{"formula": "Rb4Ca2Hg4Ge2Se11", "sg": "P-1, triclinic", "xc": "ML-r2SCAN meta-GGA", "ε_elec from r2SCAN": 5.57}
{"formula": "Na2SnO3", "sg": "Cmc2_1, orthorhombic", "xc": "ML-HSE06 hybrid DFT", "electronic contribution to the dielectric constant": 2.75}